Rough figures, taken from calculations and perturbed at random.

For Ca on Ga's site next to F on N's site in wurtzite GaN (P63mc), the approximate HSE06 Eb (positive = bound) for Ca(Ga)^1- + F(N)^2+ ⇌ (Ca(Ga)–F(N))^1+ is 1.7 eV.
When S on Si's site next to Te on Si's site in diamond cubic Si (Fd-3m) is treated with approximate HSE06, the Eb (positive = bound) for n-type limit, EF = Ec is 1.50 eV.
In approximate PBE0, the Eb (positive = bound) for Ga(Zn)^1+ + Na(Zn)^1- ⇌ (Ga(Zn)–Na(Zn))^0 associated with a nearest-neighbor Na(Zn)–Ga(Zn) pair in wurtzite ZnO (P63mc, hexagonal) (remark: a level of Na_Zn may be missing) is 0.50 eV.
For a nearest-neighbor H(i)–H(i) pair in rutile SnO2 (P42/mnm, tetragonal), the Eb (positive = bound) for EF = Ev + Eg/2 at the approximate HSE06 level of theory is -0.22 eV.
System: a nearest-neighbor H(i)–Hf(Al) pair in 2H-AlN; functional: approximate HSE06; Eb (positive = bound) for Hf(Al)^1+ + H(i)^1+ ⇌ (Hf(Al)–H(i))^2+: 0.1 eV.
The approximate r2SCAN value of the Eb (positive = bound) for Ga(Hf)^0 + Sc(Hf)^0 ⇌ (Ga(Hf)–Sc(Hf))^0 for a nearest-neighbor Sc(Hf)–Ga(Hf) pair in monoclinic ordered Hf0.5Zr0.5O2 (Pc, monoclinic, ordered mixed crystal) (remark: the host may rearrange around Ga_Hf–Sc_Hf(0)) is 0.43 eV.
The entry for a nearest-neighbor Li(Zn)–Cl(O) pair in wurtzite ZnO (remark: Li_Zn probably holds its hole too weakly here) records the approximate HSE06 Eb (positive = bound) for EF = Ev + Eg/2 as about 0.7 eV.
Note that the approximate r2SCAN Eb (positive = bound) for Zr(Si)^0 + V(Si)^4- ⇌ (Zr(Si)–V(Si))^4- for a nearest-neighbor V(Si)–Zr(Si) pair in alpha-quartz SiO2 (P3221, trigonal) (remark: Zr_Si–v_Si(-4) can rearrange into a lower defect; Zr_Si–v_Si(-4) has rearranged away from the named sites; Zr_Si–v_Si(-4) may not be converged; Zr_Si–v_Si can rearrange into a lower defect; v_Si(-4) may not be converged) is about 1.28 eV.
The Eb (positive = bound) for EF = Ev + Eg/2 that approximate HSE06 assigns to a nearest-neighbor Ni(i)–Ga(Si) pair in diamond cubic Si is about -0.18 eV.
Within the approximate r2SCAN approximation, the Eb (positive = bound) for Ti(Hf)^2- + H(i)^1- ⇌ (Ti(Hf)–H(i))^3- for a nearest-neighbor H(i)–Ti(Hf) pair in monoclinic ordered Hf0.5Zr0.5O2 (Pc, monoclinic, ordered mixed crystal) takes the value -0.11 eV.
The value we adopt for the approximate HSE06 Eb (positive = bound) for C(N)^1- + O(N)^1+ ⇌ (C(N)–O(N))^0 of a nearest-neighbor O(N)–C(N) pair in c-BN is 0.8 eV.
The approximate HSE06 data give the Eb (positive = bound) for EF = Ev + Eg/2 for a nearest-neighbor Li(i)–Si(Hf) pair in monoclinic HfO2 as 1.4 eV.
Note that the approximate HSE06 Eb (positive = bound) for Mo(W)^0 + V(W)^3- ⇌ (Mo(W)–V(W))^3- for a nearest-neighbor V(W)–Mo(W) pair in 2H-WS2 (remark: Mo_W–v_W(-3) may not be converged; v_W(-3) may not be converged) is about -0.33 eV.
